formula	space group	case	functional	result
WZn2 (111)	Fd-3m	-	ML-RPBE	RPBE adsorption energy of CH3 0.30 eV
SrRhBi2 (103)	Immm	-	ML-RPBE	RPBE adsorption energy of CO -1.32 eV
CsCoO2 (0001)	P3_121	-	ML-RPBE	RPBE adsorption energy of OOH 3.40 eV
PdZnNi	Cmcm	(130) surface	an ML model of the study of adsorption in HSE06+D4 (starting from r²SCAN's structures)	E_ads of CH3 (HSE06+D4) 0.57 eV
DyW6Se8	R-3	(11-20) surface	ML-RPBE	RPBE ΔE_ads(*H) 0.30 eV
Cr2Sb3 (110)	C2/m	-	ML-r2SCAN meta-GGA	H adsorption energy (r2SCAN) 0.02 eV
HgP6ON10	C2/m	(31-1) surface	an ML model of the study of adsorption in HSE06+D4 (starting from r²SCAN's structures)	HSE06+D4 adsorption energy of fluorine 0.16 eV
V2Si3As (010)	Cmcm	-	ML-r2SCAN meta-GGA	S adsorption energy (r2SCAN) -0.49 eV